{"formula": "PbWO4", "sg": "P21/c", "case": "(100) slab", "xc": "ML-r2SCAN+rVV10", "ionization potential [eV]": 6.07}
{"formula": "Li6Cd2O2(O2)3", "sg": "P-6m2", "case": "(0001) surface", "xc": "ML-r2SCAN+rVV10", "ionization potential [eV]": 3.82}
{"formula": "Fr2Rb2Zr5S6O6", "sg": "C2", "case": "(100) slab", "xc": "ML-r2SCAN", "ionization potential [eV]": 3.21}
{"formula": "Pt2(O2)2·Li2O", "sg": "Fmm2", "case": "(100) slab", "xc": "ML-r2SCAN", "ionization potential [eV]": 5.29}
{"formula": "BaAuGaSe3", "sg": "P4/n", "case": "(101) slab", "xc": "ML-r2SCAN+rVV10", "ionization potential [eV]": 5.41}
{"formula": "AgSbPoSe", "sg": "Cc", "case": "(010) slab", "xc": "ML-r2SCAN+rVV10", "ionization potential [eV]": 4.92}
{"formula": "CaMgSe2", "sg": "Pca21", "case": "(010) slab", "xc": "ML-r2SCAN+rVV10", "ionization potential [eV]": 5.56}
{"formula": "HfZr14TiSe16O16", "sg": "P-1", "case": "(001) slab", "xc": "ML-r2SCAN", "ionization potential [eV]": 6.28}
{"formula": "Cu4MgBeSi2Te8", "sg": "P-4", "case": "(120) slab", "xc": "ML-r2SCAN+rVV10", "ionization potential [eV]": 5.05}
{"formula": "Si2Mo3CO12", "sg": "P1", "case": "(1-11) slab", "xc": "ML-r2SCAN+U", "ionization potential [eV]": 6.86}
{"formula": "PbGeO4", "sg": "I-4", "case": "(100) surface", "xc": "ML-r2SCAN", "ionization potential [eV]": 8.37}
{"formula": "Be3ZnPo4", "sg": "P3m1", "case": "(01-13) slab", "xc": "ML-r2SCAN+rVV10", "ionization potential [eV]": 4.91}
{"formula": "Tl2Ca2HfTa2O10", "sg": "P21/c", "case": "(001) slab", "xc": "ML-r2SCAN", "ionization potential [eV]": 5.59}
{"formula": "ThZr2F12", "sg": "C2/m", "case": "(100) surface", "xc": "ML-r2SCAN", "ionization potential [eV]": 10.27}
{"formula": "Te2MoO7", "sg": "C2", "case": "(100) slab", "xc": "ML-r2SCAN", "ionization potential [eV]": 7.96}
{"formula": "La2BiCuS5", "sg": "Pnma", "case": "(001) slab", "xc": "ML-r2SCAN+rVV10", "ionization potential [eV]": 5.32}